Estimated by a model fitted to DFT

- beta-gallium(III) oxide in C2/m, #12, lithium–sodium complex (LiGa–NaGa): estimated HSE06 hybrid DFT Eb (> 0 is attractive) for Li_{Ga}[+] + Na_{Ga}[0] ⇌ (Li_{Ga}–Na_{Ga})[+] 2.01 eV
- HfO2 in Pca21, Al on Hf's site next to Nb on Hf's site: estimated HSE06 hybrid DFT Eb (> 0 is attractive) for Al_{Hf}[-] + Nb_{Hf}[4-] ⇌ (Al_{Hf}–Nb_{Hf})[5-] -0.26 eV